crystal & method & remark & result \\
\hline
a-AlO$_{1.29}$N$_{0.14}$ deposited on ML MoS$_{2}$ & ML-r2SCAN with hybrid band edges & a learned potential made the glass; this method failed a lab check & band offset CBM(Al$_{1}$O$_{1.29}$N$_{0.14}$) − CBM(MoS$_{2}$) 2.1 eV \\
a-TiO$_{1.45}$N$_{0.36}$ deposited on Si & ML-r2SCAN with hybrid band edges & a learned potential made the glass; this method failed a lab check & band offset CBM(Ti$_{1}$O$_{1.45}$N$_{0.36}$) − CBM(Si) -0.1 eV \\
a-Hf$_{0.6}$P$_{0.4}$O$_{2.2}$ deposited on ML WS$_{2}$ & ML-r2SCAN with hybrid band edges & a learned potential made the glass; this method failed a lab check & band offset CBM(Hf$_{0.6}$P$_{0.4}$O$_{2.2}$) − CBM(WS$_{2}$) 2.1 eV \\
a-P$_{2}$O$_{5}$ deposited on InGaSb$_{2}$ & ML-r2SCAN with hybrid band edges & a learned potential made the glass; this method failed a lab check & band offset CBM(P$_{2}$O$_{5}$) − CBM(InGaSb$_{2}$) 4.5 eV \\
amorphous Y0.6Ga0.4O1.5 on GaN & ML-r2SCAN with hybrid band edges & a learned potential made the glass; this method failed a lab check & band offset CBM(Y$_{0.6}$Ga$_{0.4}$O$_{1.5}$) − CBM(GaN) 1.1 eV \\
a-Ti$_{0.7}$Nd$_{0.3}$O$_{1.85}$ deposited on InGaAs$_{2}$ & ML-r2SCAN with hybrid band edges & a learned potential made the glass; this method failed a lab check; 4f levels left out & band offset CBM(Ti$_{0.7}$Nd$_{0.3}$O$_{1.85}$) − CBM(InGaAs$_{2}$) 1.8 eV \\
amorphous Al0.5P0.5O1.29N0.14 on SiGe3 & ML-r2SCAN with hybrid band edges & a learned potential made the glass; this method failed a lab check & band offset CBM(Al$_{0.5}$P$_{0.5}$O$_{1.29}$N$_{0.14}$) − CBM(SiGe$_{3}$) 3.5 eV \\
amorphous Al0.6Nb0.4O1.9 on SiGe & ML-r2SCAN with hybrid band edges & a learned potential made the glass; this method failed a lab check & band offset CBM(Al$_{0.6}$Nb$_{0.4}$O$_{1.9}$) − CBM(SiGe) 1.0 eV \\